Estimated by a model fitted to DFT

Compound, Theory, Remark, Ideal work of separation [J/m^2]
Ta (100) grown on PbS (100), ML-predicted r2SCAN+rVV10, this method failed a lab check: work of separation, 2.91
YGe3 (001) grown on TaN (10-11) (P-6m2), ML-predicted r2SCAN+rVV10, -, 3.13